Predictions of a model fitted to DFT (not calculations):

[ML-HSE06 on a learned potential's paths] tin sulfide SnS (Pnma), interstitial tin (Snᵢ) diffusion, ion charge: 2, path: the easiest: migration energy ΔEm = 0.2 eV
[ML-r2SCAN on a learned potential's paths] Co-Sn compound Co₄Sn₅ (P2₁/m), migration of the tin vacancy, path: the easiest: migration energy ΔEm = 0.8 eV
[ML-r2SCAN on a learned potential's paths] LiSi2B (P42/nmc), Li migration by the vacancy mechanism, path: the easiest: migration energy ΔEm = 0.8 eV
[ML-r2SCAN+U on a learned potential's paths] Ca₄MnZn₂Mo₄O₂₁ (C2), migration of the zinc vacancy, ion charge: 2, path: the easiest: migration energy ΔEm = 1.4 eV
[ML-r2SCAN+rVV10 on a learned potential's paths] mercury beryllium sulfide Hg₂BeS₃ (Cc), interstitial sulfur (Sᵢ) diffusion, path: the easiest: migration energy ΔEm = 0.4 eV
[ML-r2SCAN+U on a learned potential's paths] barium cadmium oxide BaCdO₂ (Cmcm), migration of the barium vacancy, ion charge: 2, path: the easiest: migration energy ΔEm = 1.6 eV
[ML-r2SCAN+rVV10 on a learned potential's paths] BaZnSbTe₄ (C2/m), interstitial tellurium (Teᵢ) diffusion, path: the easiest: migration energy ΔEm = 0.3 eV
[ML-r2SCAN on a learned potential's paths] Ni₃SiO₅ (Pnma), migration of the silicon vacancy, ion charge: 3, path: the easiest: migration energy ΔEm = 2.2 eV
[ML-r2SCAN on a learned potential's paths] titanium gold carbide Ti₂AuC (P6₃/mmc), migration of the gold vacancy, path: the easiest: migration energy ΔEm = 0.7 eV
[ML-r2SCAN on a learned potential's paths] strontium titanium oxide Sr₃TiO₅ (I4/mcm), migration of the strontium vacancy, ion charge: 2, path: the easiest: migration energy ΔEm = 1.2 eV
[ML-HSE06 on a learned potential's paths] Sr2ZnO3 (C2/c), Zn migration by the vacancy mechanism, charge: 2, path: the easiest: migration energy ΔEm = 3.0 eV
[ML-r2SCAN on a learned potential's paths] Ag-Ga compound AgGa₂ (Pnnm), interstitial gallium (Gaᵢ) diffusion, path: the easiest: migration energy ΔEm = 0.2 eV